Surrogate-model predictions

## ZrSiO4 (space group I41/amd), Br migration by the interstitial mechanism, zircon-type, charge -1
ML-estimated HSE results
migration barrier: 0.14 eV

## θ-Al2O3, chromium hopping between interstitial positions, 1+ charge state
ML-r²SCAN results
migration barrier: 0.43 eV

## zinc-blende SiC, pair made of a magnesium-for-carbon substitution and a beryllium-for-silicon substitution (Mg(C)–Be(Si))
estimated HSE results
binding energy Eb (Be(Si)²⁻ + Mg(C)⁰ → (Be(Si)-Mg(C))²⁻, > 0 is attractive): 1.72 eV

## Si, pair made of the cobalt interstitial and substitutional carbon (Co(i)–C(Si))
ML-estimated HSE results
remark: shallow levels aren't counted
(+/0) CTL above the VBM: 0.9 eV

## garnet Al5Y3O12, indium hopping between interstitial positions, 3+ charge state
estimated r²SCAN results
migration barrier: 1.08 eV

## AlN, pair made of a titanium-for-aluminum substitution and an arsenic-for-nitrogen substitution (Ti(Al)–As(N))
surrogate HSE results
remark: shallow levels aren't counted
(0/-) CTL above the VBM: 4.76 eV

## beta-Ga2O3, pair made of the iron interstitial and the iron interstitial (Fe(i)–Fe(i))
ML-predicted HSE results
binding energy Eb (Fe(i)⁺ + Fe(i)⁺ → (Fe(i)-Fe(i))²⁺, > 0 is attractive): -0.14 eV

## CdTe, pair made of the fluorine interstitial and the copper interstitial (F(i)–Cu(i))
ML-predicted HSE results
binding energy Eb (Cu(i)⁺ + F(i)⁻ → (Cu(i)-F(i))⁰, > 0 is attractive): 0.44 eV